Compound; Symmetry; Case; Functional; Remark; Result
perovskite YScO3(110) with a tetragonal SnO(001) overlayer; -; -; ML-r2SCAN+rVV10 with HSE06 band edges; -; valence offset (film less substrate) 2.53 eV
Y5TeAlSb; No. 69; neutral Sb-site vacancy, antimony-rich environment; ML-r2SCAN meta-GGA; -; formation energy 4.13 eV
amorphous Si37N27H18C18 at 2.283 g/cm³; -; -; ML-r2SCAN meta-GGA; a learned potential made the glass; static dielectric constant 7.25
KP5; No. 33; -; ML-HSE06 hybrid DFT; -; electronic permittivity 6.48
Bi2Ba5O2; No. 9; -; ML-r2SCAN+rVV10; -; shear modulus 15.4 GPa
NiCo2Fe2; No. 71; -; ML-r2SCAN meta-GGA; -; formation energy -0.04 eV/atom
Au2V3; No. 139; vanadium hopping between interstitial positions, path: the easiest; ML-r2SCAN on a learned potential's paths; -; migration barrier 0.40 eV
interface of β-Al0.25In0.5Ga1.25O3 with β-Al0.25Ga1.75O3, strained to β-Al0.75In0.5Ga0.75O3 (−201); -; -; an ML model of a dielectric-dependent hybrid+SOC; this method failed a lab check; electron barrier from the first layer into the second 0.06 eV
bilayer SrTeO3; -; -; ML-r2SCAN+rVV10; this method failed a lab check; work of separation 0.360 J/m²
In0.1875Ga0.8125Sb/AlP0.0625Sb0.9375 on InAs(001); -; -; ML-HSE06+SOC; this method failed a lab check; hole barrier from the first layer into the second 0.57 eV
CaAs4O6F; No. 5; V(Ca) migration, ion charge: 1, path: the easiest; ML-HSE06 on a learned potential's paths; -; migration barrier 1.35 eV
ZrVSi on α-Ga2O3(0001); -; -; ML-r2SCAN meta-GGA; -; interface energy -3.09 J/m²
Zr2P; P4/nmm; -; ML-DFT-LDA; -; bulk modulus 151 GPa
hexagonal Si3N4(10-10) with an orthorhombic BaB2Se6(001) overlayer; -; -; ML-r2SCAN+rVV10 with HSE06 band edges; -; valence offset (film less substrate) 0.68 eV
ScAuBa2O6; No. 225; temperature: 300 K; ML-r2SCAN meta-GGA; -; isotopically pure lattice thermal conductivity 7.8 W/(m K)
NiTe2/monolayer MoSSe (Se side down); -; -; ML-r2SCAN+rVV10 with HSE06 band edges; this method failed a lab check; electron barrier 0.96 eV